These calculated values have been blurred a little, so none is exact

At the approximate DFT-r2SCAN level, migration of the La_Y–v_Y pair in bixbyite yttrium oxide (3- charge state) shows a barrier to long-range migration in three dimensions of 2.76 eV.

At the approximate DFT-HSE06 level, Sr on Zr's site next to interstitial F in monoclinic ZrO2 in P21/c (remark: Sr_Zr–F_i(0) can rearrange into a lower defect; the host may rearrange around Sr_Zr–F_i(0); Sr_Zr–F_i(-1) can rearrange into a lower defect; the host may rearrange around Sr_Zr–F_i(-1); Sr_Zr–F_i can rearrange into a lower defect) shows an acceptor level (0/-) above Ev of 0.38 eV.

At the approximate DFT-HSE06 level, a carbon atom occupying a gallium lattice site paired with a cadmium atom occupying a gallium lattice site in alpha-gallium nitride shows an Eb (isolated defects minus complex) for neutral defects of 3.51 eV.

According to approximate DFT-HSE06, a silicon substitutional paired with a fluorine interstitial defect in α-germanium has an Eb (isolated defects minus complex) for neutral defects of 0.11 eV.